Surrogate-model predictions for known or invented materials (not first-principles results):

At the ML-r²SCAN level, PuCo5Pd4 (space group F-43m, #216) shows a cell volume per atom of 14.4 Å3/atom.
According to ML-r2SCAN+U+rVV10, Fr2LiCrCl6 (space group P-3m1, #164) has a cell volume per atom of 27.8 Å3/atom.
According to ML-r²SCAN, Ta3Mo2Bi2 (space group I4/mmm, #139) has a cell volume per atom of 21.7 Å3/atom.
At the ML-r²SCAN level, RhCrFeGa (space group F-43m, #216) shows a cell volume per atom of 13.1 Å3/atom.
At the ML-HSE06 level, NaBaTiTaO6 (space group Cm, #8) shows a cell volume per atom of 12.6 Å3/atom.
At the ML-r2SCAN+U level, KNi2Ga2SbSi2O12 (space group C2, #5) shows a cell volume per atom of 12.8 Å3/atom.
According to ML-r²SCAN, RbHg2O2 (space group P-1, #2) has a cell volume per atom of 22.4 Å3/atom.
According to ML-r2SCAN+rVV10, SrTl2Po2 (space group R-3m) has a cell volume per atom of 38.5 Å3/atom.